Values estimated by a neural network for known or invented materials:

Compound; Space group; Functional; Remark; Result
amorphous As65Ge10Se25; -; ML-r²SCAN+D3; a learned potential made the glass; energy of formation 0.0 eV atom⁻¹
Ba3Ir4KO12; Im-3m; ML-r2SCAN; -; K0 170 GPa